1. Pb2(SO4)F2 (space group C2/c), C on O's site: ML-r2SCAN with HSE06 band edges (remark: further charges may be stable) transition level above valence band (+1/0) 1.94 eV
2. CdGeN2 (space group Pna21), interstitial H: ML-DD-RSH-CAM (remark: further charges may be stable) transition level above valence band (+1/0) 2.55 eV
3. YWN3 (space group P21/m), interstitial H: ML-r2SCAN with HSE06 band edges (remark: further charges may be stable) transition level above valence band (+1/0) 2.31 eV
4. BaNbSbO6 (space group No. 163), silicon atom occupying an antimony lattice site: ML-r2SCAN with HSE06 band edges (remark: further charges may be stable) transition level above valence band (+1/0) 1.32 eV
5. LaCuHf2N4 (space group Cmcm), interstitial H: ML-hybrid DFT (HSE06) (remark: further charges may be stable) transition level above valence band (+1/0) 0.98 eV
6. Ba2In2O5 (space group Ima2), In vacancy: ML-r2SCAN with HSE06 band edges (remark: further charges may be stable) transition level above valence band (+1/0) 0.35 eV
7. magnesium arsenide MgAs4 (space group No. 92), oxygen atom occupying an arsenic lattice site: ML-hybrid DFT (HSE06) (remark: further charges may be stable) transition level above valence band (+1/0) 0.32 eV
8. K2ZrGe3O9 (space group No. 176), vacant potassium site: ML-DD-RSH-CAM (remark: further charges may be stable) transition level above valence band (+1/0) 1.63 eV
9. beryllium zinc oxide BeZnO2 (space group No. 166), zinc-on-beryllium antisite: ML-r2SCAN with HSE06 band edges (remark: further charges may be stable) transition level above valence band (+1/0) 0.62 eV
10. GeO2 (germania) (space group No. 14), native oxygen interstitial: ML-r2SCAN with HSE06 band edges (remark: further charges may be stable) transition level above valence band (+1/0) 1.19 eV
11. Gd2H4Se (space group No. 166), holmium atom occupying a hydrogen lattice site: ML-hybrid DFT (HSE06) (remark: further charges may be stable; 4f levels left out) transition level above valence band (+1/0) 1.63 eV
12. silver platinum oxide AgPtO2 (space group No. 10), hydrogen interstitial defect: ML-hybrid DFT (HSE06) (remark: further charges may be stable) transition level above valence band (+1/0) 1.66 eV
13. NaSmSe2 (space group R-3m), S on Se's site: ML-hybrid DFT (HSE06) (remark: further charges may be stable; 4f levels left out) transition level above valence band (+1/0) 0.01 eV
14. Sr2Ce4HfN8 (space group I4/mmm), interstitial H: ML-DD-RSH-CAM (remark: further charges may be stable) transition level above valence band (+1/0) 1.76 eV
15. CdInAsS (space group No. 160), hydrogen interstitial defect: ML-hybrid DFT (HSE06) (remark: further charges may be stable) transition level above valence band (+1/0) 0.92 eV
16. Sn6H3Cl2OTl (space group No. 14), vacant oxygen site: ML-hybrid DFT (HSE06) (remark: further charges may be stable) transition level above valence band (+1/0) 0.25 eV